Compound & Functional & Interface energy [J/m²] \\
\hline
Ni$_{2}$P/ZnSe(110) interface & ML-r²SCAN & 1.18 \\
Mo$_{5}$Si$_{3}$/InP(001) interface & ML-r²SCAN & 1.14 \\
CaPb$_{3}$/AlN(10$\bar{1}$0) interface & ML-r²SCAN & 1.41 \\
Ti$_{2}$N/3C-SiC(001) interface & ML-r²SCAN & 1.66 \\
Pt3Pb on GaAs(110) & ML-r²SCAN & -0.26 \\
Ca on CdTe(110) & ML-r²SCAN & -3.73 \\
Hf$_{2}$Au/4H-SiC(0001) interface & ML-r²SCAN & 1.42 \\
NbB2 on SiGe(110) & ML-r²SCAN & 1.24 \\
TiOs/AlGaN$_{2}$(000$\bar{1}$) interface & ML-r²SCAN & 1.86 \\
HfGe2 on SiGe(110) & ML-r²SCAN & 1.05 \\
V$_{3}$Si/AlGaSb$_{2}$(110) interface & ML-r²SCAN & 1.18 \\
TaV$_{2}$/β-Ga$_{2}$O$_{3}$(100) interface & ML-r²SCAN & -1.38 \\
TiRh$_{3}$/ZnO(10$\bar{1}$0) interface & ML-r²SCAN & 0.49 \\
MoB/ZnO(10$\bar{1}$0) interface & ML-r²SCAN & 2.12 \\
Ti2AlN on In2AsP(001) & ML-r²SCAN & -0.61 \\
Pd$_{2}$As/InP(001) interface & ML-r²SCAN & 0.38 \\